{"compound": "MgS", "space_group": "F-43m", "system": "Cu on Mg's site, in the growth that favours it most", "method": "ML-r2SCAN with HSE06 band edges", "remark": "further charges may be stable", "formation energy with the Fermi level at midgap [eV]": 0.64}
{"compound": "Tc dissolved in Al at 400 K", "method": "ML-r²SCAN", "GB segregation free energy [eV]": -0.29}
{"compound": "Au6Zn8Ga", "space_group": "R-3, no. 148", "method": "ML-r2SCAN, quasi-harmonic to first order", "average linear CTE at room temperature (r2SCAN) [ppm/°C]": 17.2}
{"compound": "SrCu2GeS4", "space_group": "I-42m", "method": "ML-r²SCAN", "total (electronic + ionic) dielectric constant": 11.3}
{"compound": "cubic RbBr(110)/tetragonal LaOF(100) heterojunction, fit 2", "method": "ML-r2SCAN+rVV10 with HSE06 band edges", "valence band lineup (film measured from the substrate) [eV]": -0.18}
{"compound": "Fm-3m SrS(100) on P41212 SiO2(101)", "method": "ML-r2SCAN+rVV10", "remark": "this method failed a lab check", "interface separation energy [J/m^2]": 1.52}
{"compound": "monolayer BiOI/Y(0001)", "method": "ML-r2SCAN+rVV10 with HSE06 band edges", "remark": "this method failed a lab check", "n-type SBH [eV]": -0.76}
{"compound": "β-AlGaO3/β-Al0.75In0.25GaO3 interface, (010) orientation, at the in-plane lattice constant of β-Al0.75In0.25GaO3", "method": "an ML model of a dielectric-dependent hybrid with spin–orbit coupling", "remark": "this method failed a lab check", "valence band lineup (first layer measured from the second layer) [eV]": -0.02}